Predictions of a model fitted to DFT for possibly hypothetical materials:

Calculations on SrPdCuAl [R3m] with ML-DFT (r2SCAN) yield an intensity reflection coefficient at 650 nm of 69.2 %.